# A fitted model's guesses for known or invented materials (not simulated directly)

When Cs2Se3Ti in Cmcm, #63 is calculated with ML-r2SCAN meta-GGA, the formation energy from the elements is -1.52 eV/atom.

We ran ML-r2SCAN meta-GGA on amorphous Co57Ta13B24Ga6 (remark: a learned potential made the glass) and found that its mass density ρm is 10.13 g/cm3.